ML estimates for known or invented materials (not simulated directly):

ML-DFT (r2SCAN) run on Al3ClGe3Na4O12 sodalite finished: F_vib including zero-point energy at 298 K = 44 meV/atom
ML-r2SCAN+rVV10 run on Bi4S3 (R-3m, no. 166) finished: F_vib including zero-point energy at 298 K = -58 meV/atom
ML-r2SCAN+U run on CdGaO3 (C2/c, no. 15) finished: F_vib including zero-point energy at 298 K = 29 meV/atom
ML-DFT (r2SCAN) run on ErLa8Mg8O32Y7 (C2, no. 5) finished: F_vib including zero-point energy at 298 K = 29 meV/atom